ML-r2SCAN+rVV10 gives monoclinic K5Cs7Sb7H3Cl44 (space group P2_1, monoclinic) an effective mass (holes) of 13.0 m_0.

ML-r²SCAN gives the (331) face of cubic AlFeF6 (space group Fm-3m, cubic) an ionization potential of 9.41 eV.

ML-r2SCAN+D3 gives amorphous As10Ga90 (remark: a learned potential made the glass) a formation energy of -0.56 eV per atom.

ML-HSE06 with spin-orbit coupling where it matters predicts that Cu4MoO5 (space group P21) (carriers: electrons) has an electron effective mass m* of 1.82 m_0.

ML-r2SCAN+rVV10 predicts that the (010) face of orthorhombic Mg4PoSe3 (space group Pmn2_1, orthorhombic) has an ionization potential of 5.91 eV.

ML-RPBE gives the (0001) face of trigonal Bi3PbAg2 (space group P-3m1, trigonal) an OH adsorption energy using the revised PBE functional of Hammer, Hansen and Nørskov of 0.49 eV.

ML-r2SCAN with HSE06 band edges predicts that the YCu2/GaN(10-10) contact (remark: this method failed a lab check) has an n-type barrier height of 1.02 eV.

ML-r2SCAN+U predicts that orthorhombic Zr5Tl2O11 (space group Ibam, orthorhombic) has a modulus of rigidity (G) of 55 GPa.

ML-r²SCAN predicts that orthorhombic Fe4KN4 (space group Cmm2, orthorhombic) has a modulus of rigidity (G) of 43.6 GPa.

ML-r2SCAN+rVV10 predicts that bilayer LaCl3 (remark: this method failed a lab check) has a separation work of 0.312 J m⁻².

an ML model of the study of adsorption in HSE06+D4 (starting from r2SCAN's structures) predicts that the (301) face of orthorhombic Rh2Zr (space group Pnma, orthorhombic) has an energy of adsorption of hydrogen from D4-corrected HSE06 of -1.10 eV.

ML-r²SCAN predicts that Sc3Si5NiPt8 (space group P4/nmm) has a bulk modulus B0 of 192 GPa.

ML-r2SCANh predicts that TaNbSiGeN6 (space group P321) has an estimated band-gap energy of 2.00 eV.

ML-r²SCAN gives orthorhombic Zn3Pd4MgBa2 (space group Pmc2_1, orthorhombic) an estimated band-gap energy of 0.00 eV.

ML-r2SCAN+rVV10 predicts that the (11-1) face of monoclinic AlScLi2S4 (space group C2, monoclinic) has an ionization potential of 5.93 eV.

ML-r2SCAN+rVV10 predicts that triclinic HgAsO3 (space group P-1, triclinic) has a Tr(κL)/3 of the isotopically pure material at 300 K (BTE, r2SCAN functional) of 1.31 W m-1 K-1.

ML-r²SCAN predicts that cubic SnSb12O20 (space group I23, cubic) (remark: without LO-TO splitting) has a highest-frequency Γ mode without LO–TO splitting of 720 cm⁻¹.

ML-r2SCAN+rVV10 gives a-Sn0.65Si0.2In0.15O1.93 (remark: a learned potential made the glass) a tensile modulus of 108 GPa.

ML-r²SCAN gives monoclinic Pt3AgNi2Cu6K (space group Cm, monoclinic) an estimated band-gap energy of 0.00 eV.

ML-r²SCAN gives trigonal TiZrCa4Ge2O12 (space group P3_221, trigonal) a bulk modulus B0 of 164 GPa.

an ML model of a dielectric-dependent hybrid + SOC predicts that the junction between LaSc0.75Y0.25O3 and PbZr0.5Hf0.5O3 (substrate: LaScO3(001)) (remark: this method failed a lab check) has an electron barrier from LaSc0.75Y0.25O3 into PbZr0.5Hf0.5O3 of -2.30 eV.

ML-r2SCAN with HSE06 band edges gives F on S's site in MgZn4S5 (space group P3m1) (in the growth that favours it most) (remark: further charges may be stable) a defect formation energy at mid-gap of 1.20 eV.

ML-r2SCAN+rVV10 with HSE06 band edges predicts that Sm on Si's site in SiS2 (space group P21/c) (remark: further charges may be stable; 4f levels left out) has an ε(0/−1) − Ev of 1.26 eV.

ML-HSE gives rhombohedral Bi2TeB8Zr8 (space group R-3m, rhombohedral) an estimated band-gap energy of 0.00 eV.

ML-r2SCAN+rVV10 with HSE06 band edges gives fcc Ag(110) on orthorhombic Al4CO4(010) (remark: this method failed a lab check) an n-type barrier height of 1.69 eV.

ML-r²SCAN gives Ba2YIn3Au3 (space group P4/mmm) an electrical resistivity at 300 K of 54 uOhm cm.

ML-r²SCAN gives the (100) face of monoclinic Ag2CuHfRbS4 (space group P2_1/m, monoclinic) an ionization potential of 2.59 eV.

ML-HSE predicts that orthorhombic Cs4P2Se6·4H2O (space group Pnnm, orthorhombic) has an estimated band-gap energy of 2.74 eV.

ML-r2SCAN+rVV10 gives monoclinic GaSn2O6B (space group P2_1/c, monoclinic) an electron effective mass m* of 0.97 m_0.

ML-r2SCAN with hybrid band edges predicts that an a-Ga2Hf2O7/SiGe3 stack (remark: a learned potential made the glass; this method failed a lab check) has an electron barrier height of 1.44 eV.

ML-r²SCAN gives the (011) face of orthorhombic GaNi2Gd2 (space group Immm, orthorhombic) a workfunction of 2.86 eV.

an ML model of a learned potential predicts that a-S0.68Ga0.24Sb0.06Si0.02 has a density of 3.05 g/cm³.